At the ML-r2SCAN+rVV10 with HSE06 band edges level, monolayer SnSe on Co(0001) (remark: this method failed a lab check) shows a Schottky barrier to the conduction band of 0.72 eV.
At the ML-r2SCAN+rVV10 with HSE06 band edges level, ML gallium(II) sulfide in contact with lead (111) (remark: this method failed a lab check) shows a Schottky barrier to the conduction band of 0.45 eV.
At the ML-r2SCAN+rVV10 with HSE06 band edges level, ML germanium selenide in contact with vanadium diselenide (remark: this method failed a lab check) shows a Schottky barrier to the conduction band of 1.68 eV.
At the ML-r2SCAN+rVV10 with HSE06 band edges level, ML tin monosulfide in contact with nickel (100) (remark: this method failed a lab check) shows a Schottky barrier to the conduction band of 0.69 eV.
At the ML-r2SCAN+rVV10 with HSE06 band edges level, ML palladium disulfide in contact with tungsten (111) (remark: this method failed a lab check) shows a Schottky barrier to the conduction band of 1.31 eV.
According to ML-r2SCAN+rVV10 with HSE06 band edges, monolayer PbI2 on Ca2N (remark: this method failed a lab check) has a Schottky barrier to the conduction band of 0.85 eV.
At the ML-r2SCAN+rVV10 with HSE06 band edges level, monolayer GeSe on Pd(110) (remark: this method failed a lab check) shows a Schottky barrier to the conduction band of 1.00 eV.
At the ML-r2SCAN+rVV10 with HSE06 band edges level, ML tin monoxide in contact with osmium (0001) (remark: this method failed a lab check) shows a Schottky barrier to the conduction band of 1.72 eV.
According to ML-r2SCAN+rVV10 with HSE06 band edges, ML palladium diselenide in contact with magnesium (0001) (remark: this method failed a lab check) has a Schottky barrier to the conduction band of 0.91 eV.
According to ML-r2SCAN+rVV10 with HSE06 band edges, ML h-BN in contact with hafnium (10-10) (remark: this method failed a lab check) has a Schottky barrier to the conduction band of 1.85 eV.
According to ML-r2SCAN+rVV10 with HSE06 band edges, monolayer BiOCl on TaN(110) (remark: this method failed a lab check) has a Schottky barrier to the conduction band of -0.07 eV.
At the ML-r2SCAN+rVV10 with HSE06 band edges level, monolayer SnS on Ti(0001) (remark: this method failed a lab check) shows a Schottky barrier to the conduction band of 1.06 eV.
At the ML-r2SCAN+rVV10 with HSE06 band edges level, ML lead iodide in contact with osmium (0001) (remark: this method failed a lab check) shows a Schottky barrier to the conduction band of 0.24 eV.
At the ML-r2SCAN+rVV10 with HSE06 band edges level, monolayer MoS2 on Ru(10-10) (remark: this method failed a lab check) shows a Schottky barrier to the conduction band of 0.83 eV.
At the ML-r2SCAN+rVV10 with HSE06 band edges level, ML palladium disulfide in contact with ruthenium aluminide (110) (remark: this method failed a lab check) shows a Schottky barrier to the conduction band of 0.83 eV.
At the ML-r2SCAN+rVV10 with HSE06 band edges level, ML tungsten disulfide in contact with osmium (10-10) (remark: this method failed a lab check) shows a Schottky barrier to the conduction band of 0.86 eV.